Surrogate-model predictions for possibly hypothetical materials (not calculations):

ML-r²SCAN run on F in hcp Co at 500 K finished: free energy of segregation to grain boundaries = -1.15 eV
ML-r²SCAN+rVV10 run on AlMoH2S2(111) (space group Pmc2_1) finished: surface energy = 0.72 J/m2
ML-r²SCAN+U run on NaSrMgFeSi4O12(11-1) (space group C2) finished: surface energy = 1.20 J/m2
ML-r²SCAN run on Ba2AlPaO6 (space group Fm-3m) finished: mean electron mass = 23.2 m_e
ML-r²SCAN+rVV10 run on tungsten disilicide (110) (molybdenum disilicide type) covered by lead(001) (remark: this method failed a lab check) finished: work of separation = 1.42 J/m²
ML-HSE06 run on MgGaAlS4 (space group I-4) finished: electronic permittivity = 4.41
ML-HSE06+SOC run on aluminum arsenide/Al0.8125Ga0.1875As0.1875P0.8125 heterostructure on a (110) Cd0.625Mg0.375S substrate (remark: this method failed a lab check) finished: electron barrier from the first layer into the second = -0.29 eV
ML-HSE06 run on Rb3GePTe7 (space group P-1), cobalt substitutional on tellurium (Co_Te) (remark: further charges may be stable) finished: transition level above valence band (+1/0) = 0.35 eV
ML-r²SCAN run on Ba3Ag deposited on a-ZrO2 (remark: a learned potential made the glass) finished: unrelaxed work of separation = 2.77 J/m²
ML-r²SCAN+rVV10 run on Pt5Ge3O (space group P4/ncc) finished: energy of formation = -0.47 eV/atom
ML-r²SCAN run on VFe2Pt6(012) (space group Fmmm) finished: surface energy = 2.02 J/m2
ML-HSE06 run on V2O3(TeO4)2 (space group C2/c), interstitial vanadium (remark: further charges may be stable) finished: transition level above valence band (+1/0) = 2.52 eV
ML-r²SCAN run on Na5Pu12N20(100) (space group C2/m) finished: work function = 2.78 eV
ML-r²SCAN run on Zr7Ta8DyC16 (space group P-1) finished: bulk modulus = 277 GPa
an ML model of the study of adsorption in HSE06+D4 (starting from r²SCAN's structures) run on TiNi6Cu(103) (space group P4/mmm) finished: adsorption energy of CO by HSE06+D4 = -2.42 eV
ML-r²SCAN+rVV10 run on a-Zr0.78Sr0.22O0.712N0.712 (remark: a learned potential made the glass) finished: density = 5.19 g/cm³